Surrogate-model predictions

ML-estimated HSE06 run on diamond cubic Si (Fd-3m), Ga on Si's site next to interstitial vanadium (V, which isn't a vacancy) finished: binding energy (positive if they attract) (Fermi level at mid-gap) = 0.97 eV